Neural-network predictions for materials that may not exist:

Formula; Space group; Functional; Absorptive part of the interband relative permittivity at 1 eV
Hf5TaC4; C2/m; ML-r²SCAN; 28.8
Ge3Sn2; Immm; ML-r²SCAN; 19.5
Sr2Eu8Co3C6N9; P3m1; ML-r²SCAN; 7.4
CaCoZn2; P4/mmm; ML-r²SCAN; 29.3